Machine-learning estimates for real and hypothetical materials:

When the cubic InAs(110)/rhombohedral KLaTe2(10-11) interface is calculated with ML-r2SCAN+rVV10, the d_min (film–substrate) is 2.9 Å.

When the bcc Mo(110)/C15 YNi2(110) interface is calculated with ML-r2SCAN+rVV10, the d_min (film–substrate) is 2.4 Å.

When I41md TaAs(001) on P-3m1 Ho2O2Se(0001) is calculated with ML-r2SCAN+rVV10, the d_min (film–substrate) is 2.0 Å.

We ran ML-r2SCAN+rVV10 on the cubic CeO2(110)/rock-salt KI(100) interface and found that its d_min (film–substrate) is 2.8 Å.